Approximate values: calculated results with some random noise added.

Entry for C migration by the vacancy mechanism in ZnO (P63mc, wurtzite, on O's site, paired with a vacancy of O, charge 0): approximate r2SCAN migration barrier in all three dimensions = 1.72 eV.
Approximate r2SCAN bulk-to-interface segregation energy ΔE_seg (Si₀.₅Ge₀.₅ bulk reference) for P in place of Ge or Si at the interface of Si0.5Ge0.5 on Ge(001) (0.78×10¹⁴ per cm²) (remark: the alloy is an ordered stand-in): 0.1 eV.
If approximate r2SCAN is used for a nearest-neighbor O_C–S_C pair in 4H-SiC, the resulting metastable charge-state transition level (2+/3+) referenced to the VBM is about 0.16 eV.
Applied to In on Sn's site next to N on O's site in α-SnO (P4/nmm), approximate r2SCAN gives the binding energy Eb (energy cost of separating the pair) for In_Sn′ + N_O′ -> (In_Sn–N_O)′′ as -0.52 eV.
Note on Al on Si's site next to O on N's site in Si2N2O (Cmc21): metastable charge-state transition level (1-/0) referenced to the VBM with approximate HSE06 is 5.68 eV.
Approximate HSE06 (Ansatz, unrelaxed) puts the energy of segregation from the bulk for B in a void of the film (site 2, with 1 Ti and 2 Si as neighbours) at a contact of amorphous Ti0.50Si0.50 on Si, sample 4 at 0.89 eV.
In the approximate HSE06 + SOC description of the Sn dopant occupying Si site 1 in plane 1 of an amorphous Mo₀.₃₃Si₀.₆₇ contact to Si (1 Mo and 4 Si nearest neighbors, sample 2), the energy of segregation from the bulk is -0.4 eV.
The approximate r2SCAN prediction for the average segregation energy per defect of the Mo Σ5(310) GB with interstitial C (site 1) and substitutional Cl (large-volume site) is -2.18 eV.
This section concerns a cubic GaSb(110)/cubic Dy₂O₃(110) heterostructure (remark: 4f levels left out), whose barrier height for electrons going from Dy₂O₃ to GaSb in approximate r²SCAN+rVV10 with HSE06 band edges is about -2.16 eV.
At the approximate r2SCAN level, the binding energy Eb (energy cost of separating the pair) for Ga_In× + Ga_In× -> (Ga_In–Ga_In)× for Ga on In's site next to Ga on In's site in bixbyite In2O3 (Ia-3) is about -0.3 eV.
